Compound & Space group & System & Functional & Remark & Result \\
\hline
PtN$_{2}$S$_{2}$ & C2/m, monoclinic & hydrogen in an interstitial position (H$_\text{i}$) & ML-HSE & further charges may be stable & charge-state transition level (-1/0) referenced to the VBM 2.1 eV \\
amorphous Te31Ta29Nb21Ti19 oxide & - & - & ML-r2SCAN with HSE06's shift & a learned potential made the glass; this method failed a lab check & estimated Tauc optical gap 3.9 eV \\
tetragonal TaMoN(001)/InSe(0001) (P6$_{3}$/mmc) interface & - & - & ML-r2SCAN+rVV10 & this method failed a lab check & work of separation 0.7 J m⁻² \\
KTaN$_{2}$ & R3, rhombohedral & - & ML-GGA-PBEsol & - & estimated electronic band gap 2.4 eV \\
tetragonal HfSiS(001)/cubic Ge(100) stack & - & - & ML-r2SCAN+rVV10 with HSE06 band edges & this method failed a lab check & Schottky barrier Φ$_{n}$ 0.7 eV \\
V$_{2}$RuRh$_{9}$ & P4/mmm, tetragonal & - & ML-r²SCAN & - & free-carrier plasma frequency 5.3 eV \\
NaCl-type InTe(100)/orthorhombic Si$_{2}$N$_{2}$O(110) stack & - & - & ML-r2SCAN+rVV10 with HSE06 band edges & this method failed a lab check & Schottky barrier Φ$_{n}$ 4.3 eV \\
Zn(0001)/Ta$_{2}$O$_{5}$(111) stack & - & - & ML-r2SCAN+rVV10 & this method failed a lab check & work of separation 0.5 J m⁻² \\
tetragonal CuAu(001)/rhombohedral CuAlO$_{2}$(01$\bar{1}$2) stack & - & - & ML-r2SCAN+rVV10 with HSE06 band edges & this method failed a lab check & Schottky barrier Φ$_{n}$ 1.3 eV \\
CuAgTl$_{2}$Te$_{2}$Se$_{2}$ & C2, monoclinic & - & ML-HSE & - & estimated electronic band gap 0.0 eV \\
Li$_{2}$TaAl & P4mm, tetragonal & - & ML-r²SCAN & - & estimated electronic band gap 0.0 eV \\
C$_{20}$H$_{16}$N$_{6}$O$_{8}$S$_{2}$ & P2$_{1}$/c, monoclinic & - & ML-r2SCAN+rVV10 & - & valence-band hole effective mass 7 m_0 \\
(010)-oriented Na$_{2}$MgSi$_{2}$O$_{6}$ surface & Fdd2, orthorhombic & from the bulk band edges & ML-r²SCAN & - & ionization potential (IP) 6.5 eV \\
NbIrGe & Pnma, orthorhombic & - & ML-r²SCAN & - & estimated electronic band gap 0.0 eV \\
CaPbSe$_{2}$ & P4/mmm, tetragonal & - & ML-r2SCAN+rVV10 & - & conduction-band effective mass 0.16 m_0 \\
GaP0.0625Sb0.9375/GaAs0.5625Sb0.4375 on GaSb(001) & - & - & ML-HSE06+SOC & this method failed a lab check & ΔE$_{v}$ (GaP$_{0.0625}$Sb$_{0.9375}$ relative to GaAs$_{0.5625}$Sb$_{0.4375}$) 0.1 eV \\
amorphous Sb10S90 & - & - & ML-r2SCAN+D3 & a learned potential made the glass & ΔE$_{form}$ 0.0 eV per atom \\
PrBO$_{3}$ & Cmcm, orthorhombic & - & ML-r²SCAN & - & elastic shear modulus 71 GPa \\
51.8SiO$_{2}$–17.6B$_{2}$O$_{3}$–30.6SnO$_{2}$ glass (mol%) & - & - & ML-r2SCAN+rVV10 & a learned potential made the glass & per-atom formation energy -2.5 eV per atom \\
Sc3Tl & P63/mmc & - & ML-r²SCAN & - & ΔE$_{f}$ -0.3 eV per atom \\
monolayer ZrNCl supported on NbSe$_{2}$ & - & - & ML-r2SCAN+rVV10 & - & unrelaxed work of adhesion 0.2 J m⁻² \\
Al$_{3}$Sc(111)/Mo$_{2}$C(110) stack & - & - & ML-r2SCAN+rVV10 & this method failed a lab check & work of separation 3.6 J m⁻² \\
Ba$_{8}$Mo$_{2}$N & C2/m, monoclinic & - & ML-r2SCAN+rVV10 & - & free-carrier plasma frequency 1.4 eV \\
monolayer SnS$_{2}$ supported on Co(0001) & - & - & ML-r2SCAN+rVV10 with HSE06 band edges & this method failed a lab check & Schottky barrier Φ$_{n}$ 0.4 eV \\